Surrogate-model predictions

formula	symmetry	system	theory	result
monoclinic HfO2	-	interstitial O atom immediately neighbouring Na substituting for Hf	ML-estimated HSE06	binding energy (positive if they attract) (Na_Hf(-3) + O_i(0) → Na_Hf–O_i(-3)) 0.77 eV
SiC	P63mc	0 state of interstitial Ti atoms, 4H	estimated r2SCAN	energy barrier for diffusion (excluding formation) 2.64 eV